Approximate values: calculated results with some random noise added.

The predicted upper limit on E_mig for 3D diffusion for aluminum-vacancy-assisted migration of aluminum-site calcium in θ-Al2O3 (4- charge state) (remark: r2SCAN's barrier changed by +0.33 eV from the smaller supercell to the larger, so it may not be converged in the cell's size), using approximate r2SCAN, is about 3.5 eV.
Going by approximate r2SCAN, the E_m in the (1 0 0) plane (upper bound) for N migration by the vacancy mechanism in ZrO2 (P21/c, monoclinic, on O's site, paired with a vacancy of O, charge -1) should be 3.22 eV.
The value we adopt for the approximate r2SCAN upper limit on E_mig for 3D diffusion of He_{i} migration in zircon-type HfSiO4 (neutral charge state) is about 0.33 eV.
Question: For P_{i} migration in ordered zinc-blende InGaAs2 (1+ charge state), what is the upper limit on E_mig for 3D diffusion in approximate r2SCAN? Answer: about 1.03 eV.
